Machine-learning estimates, not calculations

Calculations on cubic BaTe(100) with a tetragonal Pd4S(001) overlayer with ML-predicted r2SCAN+rVV10 (remark: this method failed a lab check: work of separation) yield a work per unit area to separate the interface into two free surfaces of 1.76 J/m2.